crystal & space group & case & functional & ionization potential [eV] \\
\hline
barium aluminum sulfide (BaAl$_{2}$S$_{4}$) & R32 & (01$\bar{1}$2) slab, from the bulk band edges & ML-r2SCAN+rVV10 & 6.31 \\